Within ML-HSE06 + SOC, a ZnMgTe (Zn content 81.25%)/Cd0.875Mg0.125S0.25Se0.75 heterostructure on InP(001) (remark: this method failed a lab check) is found to have a valence band offset of Zn0.8125Mg0.1875Te with respect to Cd0.875Mg0.125S0.25Se0.75 of 1.05 eV.
Within ML-DFT (r2SCAN), TlIn on amorphous HfO2 with 7 O/nm² between them (remark: a learned potential made the glass; this method failed a lab check) is found to have a WF_eff of 4.98 eV.